# Neural-network predictions (not calculations)

We ran ML-r2SCAN on Ti7GeNb8Sb8O48 (P1) and found that its high-frequency dielectric constant is 5.59. We ran ML-r²SCAN and HSE06 on Al7In7Ga14P4S33 (P-3m1) and found that its high-frequency dielectric constant is 5.62. When SnSe2O6F2 (P21/c) is calculated with ML-r²SCAN and r²SCAN+rVV10, the high-frequency dielectric constant is 2.93. We ran ML-HSE06 on SrBa3Zr4O12 (Pm) and found that its high-frequency dielectric constant is 4.15. We ran ML-HSE06 on Sr2Zn3(PO4)2(RuO3)2 (P21/c) and found that its high-frequency dielectric constant is 3.67. When Cs3K6Al3Br2Cl16 (P2/c) is calculated with ML-r2SCAN, the clamped-ion permittivity ε_∞ computed with the r2SCAN functional is 2.42. We ran ML-HSE06, on the structure from PBE0 on YGa3O6 (P-3) and found that its electronic contribution to the relative permittivity at the HSE06 level is 3.66. We ran ML-r2SCAN on InHfSbS5 (P-1) and found that its clamped-ion permittivity ε_∞ computed with the r2SCAN functional is 8.1. We ran ML-HSE06 on BaCaSb2As2O12 (F-43m) and found that its high-frequency dielectric constant is 3.50. When sodium nitrate (NaNO3) (R3m) is calculated with ML-HSE06, the high-frequency dielectric constant is 2.10. We ran ML-HSE06 on Ba2Ni3F10 (C2/m) and found that its high-frequency dielectric constant is 2.46. When Li3SrCuS3 (R3m) is calculated with ML-r2SCAN, the clamped-ion permittivity ε_∞ computed with the r2SCAN functional is 4.88.